Surrogate-model predictions

Formula; Theory; Remark; Result
Cmcm ScGe(001) on P63/mmc Cd(0001); estimated r2SCAN+rVV10; -; ideal work of separation (W_sep) 1.29 J/m²
P63/mmc La(0001) on P63/mcm Hf5Si3(10-10); estimated r2SCAN+rVV10; -; ideal work of separation (W_sep) 2.75 J/m²
Sr(10-11)/KF(100); estimated r2SCAN+rVV10; this method failed a lab check: work of separation; ideal work of separation (W_sep) 0.27 J/m²
TbMg(111)/K2S(111); estimated r2SCAN+rVV10; this method failed a lab check: work of separation; ideal work of separation (W_sep) 0.86 J/m²
GaSe(0001) [P63/mmc]/Cs2HgO2(101); estimated r2SCAN+rVV10; -; ideal work of separation (W_sep) 0.16 J/m²
P63/mmc MnAs(10-10) on Pm-3m SrTl(110); estimated r2SCAN+rVV10; -; ideal work of separation (W_sep) 1.27 J/m²
NiSi2(111)/MgGeP2(110); estimated r2SCAN+rVV10; this method failed a lab check: work of separation; ideal work of separation (W_sep) 1.28 J/m²
rutile-structured IrO2(101) with a Ba(110) overlayer; estimated r2SCAN+rVV10; this method has passed no lab check, and failed one on pairs that react; separation work 3.14 J/m²
Bi2Se3(0001)/FeP2(001); estimated r2SCAN+rVV10; -; ideal work of separation (W_sep) 0.83 J/m²
cubic ZrO2(110)/SiO2(110) [I-42d]; estimated r2SCAN+rVV10; -; ideal work of separation (W_sep) 2.36 J/m²
NaO(10-10)/GaSb(110); estimated r2SCAN+rVV10; -; ideal work of separation (W_sep) 1.19 J/m²
Pm-3m RuAl(110) on P-3m1 CaZn2P2(10-11); estimated r2SCAN+rVV10; this method failed a lab check: work of separation; ideal work of separation (W_sep) 1.9 J/m²
P4/mcc NbTe4(100) on R-3m NaLuS2(0001); estimated r2SCAN+rVV10; this method failed a lab check: work of separation; ideal work of separation (W_sep) 0.36 J/m²
HoS(100)/YNi2(100); estimated r2SCAN+rVV10; -; ideal work of separation (W_sep) 1.94 J/m²
I4/mmm Gd2BiO2(103) on P21/m Nb2Se3(10-1); estimated r2SCAN+rVV10; -; ideal work of separation (W_sep) 0.92 J/m²
Cu(100)/SrS2(100); estimated r2SCAN+rVV10; this method failed a lab check: work of separation; ideal work of separation (W_sep) 1.49 J/m²